# A fitted model's guesses for known or invented materials

With ML-r2SCAN, we obtain for monoclinic Fe₈Pt₂Ge (space group C2/m) a min. plasma freq. of 4.65 eV.

With ML-r2SCAN, we obtain for monoclinic PtIn₇Ca₄ (space group C2/c) a min. plasma freq. of 2.56 eV.

Calculations on orthorhombic YPdAsRu (space group Pmmm) with ML-r2SCAN yield a min. plasma freq. of 3.06 eV.

With ML-r2SCAN, we obtain for hexagonal SrSc₃Sn₂₀Ge₆As₉ (space group P6̄2m) a min. plasma freq. of 0.94 eV.

With ML-r2SCAN, we obtain for orthorhombic Sr₂Ag₃Cd (space group Imma) a min. plasma freq. of 3.86 eV.

With ML-r²SCAN+rVV10, we obtain for monoclinic Li₂UPuS₄ (space group P2/m) a min. plasma freq. of 0.26 eV.

Calculations on hexagonal P₄InN (space group P6̄m2) with ML-r2SCAN yield a min. plasma freq. of 0.96 eV.

With ML-r2SCAN, we obtain for Ba2CuRh (space group Pmc21) a min. plasma freq. of 1.28 eV.

Calculations on TiN (space group P63/mmc) with ML-r2SCAN yield a min. plasma freq. of 4.00 eV.

Calculations on tetragonal La₂MgFeN (space group P4/mmm) with ML-r2SCAN yield a min. plasma freq. of 2.52 eV.

Calculations on tetragonal BaMgPd₂ (space group P4/mmm) with ML-r2SCAN yield a min. plasma freq. of 3.69 eV.

With ML-r2SCAN, we obtain for orthorhombic Hf₂Nb₃SnAs₂ (space group Immm) a min. plasma freq. of 2.70 eV.

Calculations on CaCo9As3P2Ir9 (space group Pm) with ML-r2SCAN yield a min. plasma freq. of 1.43 eV.

Calculations on triclinic Ni₇Rh₂Pd (space group P1̄) with ML-r2SCAN yield a min. plasma freq. of 4.64 eV.

Calculations on orthorhombic YZr₂Al₄Ni₂ (space group Fmm2) with ML-r2SCAN yield a min. plasma freq. of 2.25 eV.

With ML-r2SCAN, we obtain for CaIn6Zn (space group P4/mmm) a min. plasma freq. of 5.52 eV.